compound, symmetry, case, method, surface formation energy [J/m2]
MnIn14TcO24, P-1, (001) surface, ML-DFT-r2SCAN, 1.0
(100)-oriented orthorhombic CdAl2O4 surface, No. 62, -, ML-DFT-r2SCAN, 1.4
(105)-oriented orthorhombic HfFe6Ga6 surface, No. 71, -, ML-DFT-r2SCAN, 1.8
(112)-oriented tetragonal Nb5Mn surface, No. 123, -, ML-DFT-r2SCAN, 2.4